A fitted model's guesses for known or invented materials (not calculations):

crystal; space group; case; functional; remark; result
AlSb0.4375As0.5625/InP heterojunction (substrate: In0.9625Ga0.0375P(001)); -; -; ML-HSE06 + SOC; this method failed a lab check; valence band offset Ev(AlAs0.5625Sb0.4375) − Ev(InP) 0.41 eV
SrAgW2O8; No. 2; -; ML-r²SCAN; -; incompressibility 77 GPa
crystalline VW on amorphous SiO2; -; -; ML-r²SCAN; "a learned potential made the glass; this method failed a lab check"; metal gate effective work function 4.19 eV
Cd3ZnS4; No. 215; Zn_{S} center; ML-r²SCAN with HSE06 band edges; further charges may be stable; (+/0) thermodynamic transition level above the valence band edge 1.87 eV
Rb4Na2BiSb; No. 157; -; ML-HSE; -; estimated bandgap energy 0.62 eV
non-crystalline Se68S15Ba10Si7; -; -; ML-r²SCAN with HSE06's shift; "a learned potential made the glass; this method failed a lab check"; estimated Tauc gap 1.66 eV
non-crystalline Si86Ge9Sb5; -; -; ML-r²SCAN+rVV10; a learned potential made the glass; Young's modulus of elasticity 94 GPa
hcp Tl(0001)/cubic HfN(100) junction; -; -; ML-r²SCAN+rVV10; this method failed a lab check; ideal work of separation (W_sep) 1.23 J/m²
amorphous Ge49Si16Se35; -; -; ML-r²SCAN with HSE06's shift; "a learned potential made the glass; this method failed a lab check"; estimated Tauc gap 0.81 eV
Ca6Se5S; No. 12; at 300 K; ML-r²SCAN; -; isotopically pure lattice thermal conductivity 10.2 W/mK
1L-h-BN on a TaS2 electrode; -; -; ML-r²SCAN+rVV10 with HSE06 band edges; this method failed a lab check; Schottky barrier to the conduction band 3.99 eV
PrEuCu3Sb4; No. 146; -; ML-r²SCAN; 4f levels left out; estimated bandgap energy 0.00 eV
Fe6CO2; No. 58; -; ML-r²SCAN; -; plasma frequency 2.22 eV
Ag2SCl6; No. 148; -; ML-HSE; -; estimated bandgap energy 3.18 eV
β-Mo2N(101)/perovskite YScO3(001) junction, coincidence cell 2; -; -; ML-r²SCAN+rVV10; this method failed a lab check; ideal work of separation (W_sep) 2.60 J/m²
MnCoAs2; No. 115; -; ML-r²SCAN; -; shear modulus μ 30.4 GPa